Surrogate-model predictions

estimated HSE06 run on monoclinic InGaZnO4 (P2/m), S_O-H_i pair, ordered alloy (remark: shallow levels aren't counted) finished: transition level below conduction band (+3/+1) = 2.2 eV
surrogate r²SCAN run on Cu2O (Pn-3m), Zn migration by the interstitial mechanism, cuprite, charge +2 finished: migration barrier = 0.37 eV
ML-predicted r²SCAN run on cubic C (Fd-3m), Mg_i diffusion, diamond-cubic, q = 0 finished: migration barrier = 2.01 eV
estimated HSE06 run on GaAs, Cr_i diffusion, q = 0 finished: migration barrier = 0.62 eV
estimated HSE06 run on rhombohedral LaAlO3 (R-3c), N on O's site next to Na on La's site finished: binding energy (positive if they attract) (N_O(+4) + Na_La(0) → N_O–Na_La(+4)) = 1.87 eV
surrogate HSE06 run on 4H-SiC (P6_3mc), Be_Si-Sb_Si pair (remark: shallow levels aren't counted) finished: transition level above valence band (0/-1) = 0.71 eV
ML-predicted HSE06 run on GaN, Hf_Ga-Sn_Ga pair (remark: shallow levels aren't counted) finished: transition level above valence band (+2/+1) = 3.09 eV
ML-estimated HSE06 run on tetragonal InGaAs2 (P-4m2), Be_i diffusion, ordered zinc-blende, q = 0 finished: migration barrier = 0.85 eV
ML-estimated HSE06 run on InP, Y_In-Zr_In pair finished: binding energy (positive if they attract) (Y_In(0) + Zr_In(+1) → Y_In–Zr_In(+1)) = 0 eV
estimated HSE06 run on cubic Y2O3 (Ia-3), Hf_Y-Zn_Y pair (remark: shallow levels aren't counted) finished: transition level above valence band (-2/-3) = 5.56 eV
ML-estimated HSE06 run on wurtzite BeO (P6_3mc), Ca_Be-Li_Be pair finished: binding energy (positive if they attract) (Fermi level at mid-gap) = -0.01 eV
ML-HSE06 run on AlN, Al_N-V_N pair (remark: shallow levels aren't counted) finished: transition level above valence band (0/-1) = 3.99 eV
ML-HSE06 run on alpha-quartz SiO2 (P3221), F on O's site next to Te on O's site (remark: shallow levels aren't counted) finished: transition level above valence band (+2/+1) = 0.81 eV
surrogate HSE06 run on 2H-WS2 (P6_3/mmc), As_W-O_S pair finished: binding energy (positive if they attract) (As_W(0) + O_S(0) → As_W–O_S(0)) = 0.04 eV
ML-HSE06 run on α-Al2O3 (R-3c), Be on Al's site next to Fe on Al's site finished: binding energy (positive if they attract) (Be_Al(+1) + Fe_Al(+2) → Be_Al–Fe_Al(+3)) = -0.28 eV
estimated r²SCAN run on cubic CaF2 (Fm-3m), Ni_i diffusion, fluorite-type, q = +1 finished: migration barrier = 1.6 eV
surrogate HSE06 run on GaSb, Hf_Ga-Mo_Ga pair finished: binding energy (positive if they attract) (Hf_Ga(+1) + Mo_Ga(+1) → Hf_Ga–Mo_Ga(+2)) = -0.1 eV
ML-r²SCAN run on ZrO2 (P42/nmc), C migration by the interstitial mechanism, tetragonal, charge 0 finished: migration barrier = 1.84 eV
surrogate r²SCAN run on tetragonal SrTiO3 (I4/mcm), Mo_i diffusion, tetragonal, q = +2 finished: migration barrier = 1.98 eV
ML-estimated HSE06 run on bixbyite In2O3 (Ia-3), Sr on In's site next to Zr on In's site (remark: shallow levels aren't counted) finished: transition level below conduction band (+1/0) = 2.27 eV
ML-predicted HSE06 run on zinc-blende ZnS, Ag_Zn-C_S pair finished: binding energy (positive if they attract) (Ag_Zn(-1) + C_S(-1) → Ag_Zn–C_S(-2)) = -0.13 eV
ML-r²SCAN run on AlAs, Re_i diffusion, q = +1 finished: migration barrier = 1.41 eV
ML-estimated HSE06 run on cassiterite (SnO2), Al_Sn-Cr_i pair finished: binding energy (positive if they attract) (Fermi level at the valence band's top) = 1.04 eV
ML-HSE06 run on diamond-cubic Ge (Fd-3m), S on Ge's site next to interstitial Ni (remark: shallow levels aren't counted) finished: transition level above valence band (+2/+1) = 0.13 eV
surrogate HSE06 run on 2H-WSe2, As_Se-Ba_W pair (remark: shallow levels aren't counted) finished: transition level below conduction band (-1/-2) = 0.32 eV
ML-predicted HSE06 run on CdTe, Ag_Cd-Te_i pair (remark: shallow levels aren't counted) finished: transition level above valence band (0/-1) = 0.6 eV
ML-estimated HSE06 run on HfZrO4 (Pc), Al on Zr's site next to Ba on Hf's site, an ordered alloy finished: binding energy (positive if they attract) (Al_Zr(-1) + Ba_Hf(-2) → Al_Zr–Ba_Hf(-3)) = 0.3 eV
estimated HSE06 run on cubic SiGe (F-43m), Ni_i diffusion, ordered zinc-blende, q = 0 finished: migration barrier = 0.46 eV
estimated HSE06 run on cubic BN (F-43m), Sc_B-W_B pair finished: binding energy (positive if they attract) (Fermi level at the valence band's top) = 0.23 eV
estimated HSE06 run on cubic BAs (F-43m), As on B's site next to Mg on B's site finished: binding energy (positive if they attract) (between neutral defects) = 1.72 eV
ML-estimated r²SCAN run on tetragonal ZrSiO4 (I4_1/amd), Al_i diffusion, zircon-type, q = +1 finished: migration barrier = 1.3 eV
ML-HSE06 run on 2H-MoS2 (P6_3/mmc), Na_Mo-V_Mo pair finished: binding energy (positive if they attract) (Na_Mo(-1) + v_Mo(0) → Na_Mo–v_Mo(-1)) = 2.46 eV